Surrogate-model predictions for possibly hypothetical materials (not calculations):

We ran ML-DFT-r2SCAN on amorphous 83.5Ga2O3-16.5SrO (mol%) (remark: a learned potential made the glass) and found that its formation energy is -2.31 eV/atom. We ran ML-DFT-r2SCAN on amorphous 55.5SiO2-28.9MgO-9.8Y2O3-5.8Ta2O5 (mol%) (remark: a learned potential made the glass) and found that its formation energy is -3.09 eV/atom. We ran ML-r²SCAN+D3 on amorphous As25S75 (remark: a learned potential made the glass) and found that its formation energy is 0.00 eV/atom. When amorphous 29Al2O3-56.8SiO2-14.2MgO (mol%) is calculated with ML-DFT-r2SCAN (remark: a learned potential made the glass), the formation energy is -3.00 eV/atom. We ran ML-DFT-r2SCAN on amorphous Si0.54Al0.33Y0.13O1.64N0.086 (remark: a learned potential made the glass) and found that its formation energy is -2.98 eV/atom. We ran ML-DFT-r2SCAN on amorphous 36.8Y2O3-25.6Al2O3-29.1SiO2-8.5La2O3 (mol%) (remark: a learned potential made the glass) and found that its formation energy is -3.46 eV/atom. When amorphous Ge24Bi19Se46S11 is calculated with ML-r²SCAN+D3 (remark: a learned potential made the glass), the formation energy is -0.22 eV/atom. We ran ML-r²SCAN+D3 on amorphous Si38Se62 (remark: a learned potential made the glass) and found that its formation energy is -0.37 eV/atom. We ran ML-DFT-r2SCAN on amorphous 30.7Y2O3-40.5SiO2-28.8MgO (mol%) (remark: a learned potential made the glass) and found that its formation energy is -3.36 eV/atom. When amorphous Si20Ge25Te30Se25 is calculated with ML-r²SCAN+D3 (remark: a learned potential made the glass), the formation energy is -0.06 eV/atom. When amorphous 34.2Ta2O5-65.8SiO2 (mol%) is calculated with ML-DFT-r2SCAN (remark: a learned potential made the glass), the formation energy is -2.93 eV/atom. When amorphous Ga6Sb8Se68Te18 is calculated with ML-r²SCAN+D3 (remark: a learned potential made the glass), the formation energy is -0.05 eV/atom. When amorphous 40Al2O3-20La2O3-40SiO2 (mol%) is calculated with ML-DFT-r2SCAN (remark: a learned potential made the glass), the formation energy is -3.25 eV/atom. We ran ML-DFT-r2SCAN on amorphous Si0.61Sc0.39O1.018N0.525 (remark: a learned potential made the glass) and found that its formation energy is -2.51 eV/atom. We ran ML-DFT-r2SCAN on amorphous 32.5La2O3-39.7MgO-27.8SiO2 (mol%) (remark: a learned potential made the glass) and found that its formation energy is -3.33 eV/atom. We ran ML-r²SCAN+D3 on amorphous Si22Ge12Se57S9 (remark: a learned potential made the glass) and found that its formation energy is -0.34 eV/atom.